1. tetraindium tritelluride (In4Te3) (space group Pnnm, No. 58), (100) surface, from the bulk band edges: ML-HSE06 valence band maximum below the vacuum level 4.78 eV
2. Sr2Zr12In7C3N5 (space group C2/m): ML-r2SCAN shear modulus G 69 GPa
3. Sb (space group R-3m), dilute Nb solute: ML-r2SCAN+rVV10 ΔH_sol (elemental solute reference) 1.64 eV
4. amorphous Zn44In37Hf16Sn3 oxide: ML-r2SCAN (remark: a learned potential made the glass) dielectric constant κ (static) 16.0
5. amorphous Ge23Si6Te42Se29: ML-r2SCAN+rVV10 (remark: a learned potential made the glass) Young's modulus 17.9 GPa
6. Ca3Mg2Ni7 (space group R-3m, No. 166): ML-r2SCAN enthalpy of formation -0.10 eV atom⁻¹
7. P4/mcc NbTe4(100) on top of P21/c LaTaO4(100): ML-r2SCAN+rVV10 (remark: this method failed a lab check) work per unit area to separate the interface into two free surfaces 0.34 J m⁻²
8. Sr5Sb2Te2 (space group Cmce): ML-r2SCAN+rVV10 average electron effective mass 0.68 m₀
9. Sc8As4PS3 (space group R-3m): ML-r2SCAN plasma frequency 4.36 eV
10. germanium (Ge) (space group P63/mmc, No. 194), point defect C_{Ge}, growth conditions giving the lowest defect formation energy: ML-r2SCAN with HSE06 band edges (remark: further charges may be stable) formation energy with the Fermi level at midgap 2.46 eV
11. Mn2CoIr (112) surface (space group Pmm2, No. 25): ML-r2SCAN work function φ 4.67 eV
12. Sr2Bi2O2Se3 (space group C2/m, No. 12): ML-HSE06 high-frequency relative permittivity 8.2
13. Re(0001)/SnS monolayer contact: ML-r2SCAN+rVV10 with HSE06 band edges (remark: this method failed a lab check) Schottky barrier Φ_n 0.91 eV
14. V(110) on SiO2(101) (α-cristobalite structure): ML-r2SCAN+rVV10 with HSE06 band edges Schottky barrier Φ_n 3.17 eV
15. TaN(100)/PtS2 monolayer contact: ML-r2SCAN+rVV10 with HSE06 band edges (remark: this method failed a lab check) Schottky barrier Φ_n 1.13 eV
16. a-Si0.57Al0.43O0.874N0.607: ML-r2SCAN+rVV10 (remark: a learned potential made the glass) energy of formation ΔE_f -2.21 eV atom⁻¹
17. PdAu2Sn2 (space group C2/c, No. 15): ML-r2SCAN shear modulus G 21.4 GPa
18. K12Al4Bi2O15 (space group P63cm, No. 185): ML-HSE06 estimated band gap 4.00 eV
19. Fm-3m NbN(100) on I41/amd ThCl4(101): ML-r2SCAN+rVV10 with HSE06 band edges (remark: this method failed a lab check) Schottky barrier Φ_n 0.59 eV
20. a-Hf21Sb5Te42Se32: ML-r2SCAN with HSE06's shift (remark: a learned potential made the glass; this method failed a lab check) estimated Tauc gap 1.16 eV
21. amorphous 67HfO2–29.9WO3–3.1Y2O3 (mol%): ML-r2SCAN+rVV10 (remark: a learned potential made the glass) energy of formation ΔE_f -3.20 eV atom⁻¹
22. amorphous ZrO2–largely disordered MgSr interface, with 4.5 O/nm² at the interface: ML-r2SCAN (remark: a learned potential made the glass; this method failed a lab check) effective work function (EWF) 3.43 eV
23. LaOs2Si2 (space group I4/mmm, No. 139): ML-r2SCAN shear modulus G 88 GPa
24. a-Nb52Si12Se30Te6: ML-r2SCAN+rVV10 (remark: a learned potential made the glass) mass per unit volume 6.58 g/cm^3